Q: What does ML-r2SCAN with HSE06 band edges give for Mg on Ge's site in MgGe2O5 (space group P-1) (in the growth that favours it most) (remark: further charges may be stable)?
A: The defect formation energy at mid-gap is 2.07 eV.

Q: What does ML-r²SCAN give for the gadolinium vanadate(102) surface (space group P2$_1$/c)?
A: The ionization potential is 7.51 eV.

Task: estimate the ML-r²SCAN result for TaV2 on InAlP2(110).
Answer: specific interface energy γ$_i$ 0.01 J m-2

Q: What does ML-r²SCAN give for UScAcO$_6$ (space group I4$_1$/amd)?
A: The CBM effective mass is 21.3 m₀.

Task: estimate the ML-r²SCAN result for the dicesium cadmium tetrabromide(101) surface (space group Imma).
Answer: ionization potential 6.04 eV

Task: estimate the ML-r2SCAN+U result for VMg$_7$O$_8$ (space group Pmmm).
Answer: E$_{form}$ -2.94 eV per atom

Q: What does ML-r2SCAN with HSE06 band edges give for antisite Se on the F sublattice (SeF) in yttrium fluoroselenide (space group P4/nmm) (in the growth that favours it most) (remark: further charges may be stable)?
A: The defect formation energy at mid-gap is 2.45 eV.

Task: estimate the ML model of a dielectric-dependent hybrid+SOC result for the interface of BaHf$_{0.75}$Ti$_{0.25}$O$_3$ with SrZr$_{0.5}$Hf$_{0.5}$O$_3$, coherently strained to (001)-oriented SrTiO$_3$ (remark: this method failed a lab check).
Answer: band offset VBM(BaHf$_{0.75}$Ti$_{0.25}$O$_3$) − VBM(SrZr$_{0.5}$Hf$_{0.5}$O$_3$) 0.26 eV

Q: What does ML-DD-RSH-CAM give for V on Ge's site in Sn7GeO16 (space group Immm) (remark: further charges may be stable)?
A: The (+/0) thermodynamic transition level above the valence band edge is 1.53 eV.

Task: estimate the ML-r²SCAN result for a neutral Pd monovacancy (VPd) in In$_3$PdSr$_2$ (space group Cm) (Pd-rich).
Answer: defect formation energy 1.60 eV

Task: estimate the ML-r²SCAN result for WMgRa$_2$O$_6$ (space group Fm-3m) (remark: without LO-TO splitting).
Answer: ω$_{max}$(Γ) 776 cm-1

Task: estimate the ML-r²SCAN result for the indium(III) sulfide(100) surface (space group Fddd).
Answer: ΔE_O* (r2SCAN) 1.96 eV

Task: estimate the ML-r2SCAN+rVV10 result for Pd(111) on TaSi2(0001) (C40 structure) (remark: this method failed a lab check).
Answer: interfacial work of separation 4.90 J m-2

Q: What does ML-r2SCAN with HSE06 band edges give for Li on Hg's site in HgCd2O3 (space group R-3m) (remark: further charges may be stable)?
A: The (0/-) thermodynamic transition level above the valence band edge is 0.37 eV.

Task: estimate the ML-r²SCAN result for IrPb in contact with amorphous Al$_2$O$_3$ (remark: a learned potential made the glass).
Answer: W$_{sep}$ (unrelaxed) 0.26 J m-2

Q: What does ML-r2SCAN with HSE06 band edges give for TaRh3 on diamond(110) (remark: this method failed a lab check)?
A: The electron barrier height is 4.28 eV.

Q: What does ML-HSE06 give for melt-quenched amorphous yttrium silicon aluminum oxide (Si/(Y+Si+Al) = 0.42, Al/(Y+Si+Al) = 0.15) (remark: a learned potential made the glass)?
A: The predicted band gap (tail states included) is 5.66 eV.

Task: estimate the ML-r2SCAN+D3 result for melt-quenched amorphous S-Se-Si-Ga (39 at.% Se, 13 at.% Si and 6 at.% Ga, balance S) (remark: a learned potential made the glass).
Answer: predicted energy gap excluding band tails 1.86 eV

Task: estimate the ML-r2SCAN+rVV10 result for melt-quenched amorphous Si$_{0.548}$N$_{0.452}$:H (38 at.% H, 1.827 g/cc) (remark: a learned potential made the glass).
Answer: formation energy per atom -0.52 eV per atom

Task: estimate the ML-r²SCAN result for the (11-20) surface of ZnInAlAs2Se (space group P3m1).
Answer: ionization potential 5.44 eV

Task: estimate the ML-r2SCAN with HSE06 band edges result for a substitutional N impurity at the O site (NO) in AlZnLa$_3$O$_7$ (space group P6$_3$) (in the growth that favours it most) (remark: further charges may be stable).
Answer: defect formation energy at mid-gap 2.26 eV

Task: estimate the ML-r2SCAN with HSE06 band edges result for a substitutional Co impurity at the Cu site (CoCu) in CuLa$_3$S$_5$ (space group P6$_3$/mcm) (in the growth that favours it most) (remark: further charges may be stable).
Answer: defect formation energy at mid-gap 0.20 eV

Task: estimate the ML-HSE06 result for Al$_3$BaO$_6$ (space group Cm).
Answer: predicted band gap 3.49 eV

Q: What does ML-RPBE give for the Ga$_3$Co$_4$Ge(2-1-16) surface (space group R3)?
A: The O adsorption energy (RPBE) is 0.10 eV.

Q: What does ML-r²SCAN give for the In$_2$Th$_3$C(221) surface (space group P4$_1$32)?
A: The electron work function is 3.21 eV.

Task: estimate the ML-r²SCAN result for Sn$_4$GaPd$_3$Sr$_2$ (space group P-4m2).
Answer: free-carrier plasma frequency 4.83 eV

Task: estimate the ML-RPBE result for the RhMn$_2$N(0001) surface (space group R-3m).
Answer: C adsorption energy (RPBE) 1.88 eV

Task: estimate the ML-r2SCAN+rVV10 result for BL CoMoTeO$_6$ (remark: this method failed a lab check).
Answer: work of adhesion 0.533 J m-2

Task: estimate the ML-r2SCAN+rVV10 result for a film of RuAl(110) on TaSi$_2$(0001) (remark: this method failed a lab check).
Answer: interfacial work of separation 4.71 J m-2

Task: estimate the ML-RPBE result for the (10-12) surface of VSi2 (space group P63/mmc).
Answer: N adsorption energy (RPBE) -0.83 eV

Task: estimate the ML-r2SCAN+rVV10 result for TlRbS$_2$ (space group I4/mcm).
Answer: hole effective mass m$_h$* 1.37 m₀

Task: estimate the ML-r²SCAN result for PtSnBa$_4$S$_6$F$_4$ (space group Pc).
Answer: B$_0$ 44.4 GPa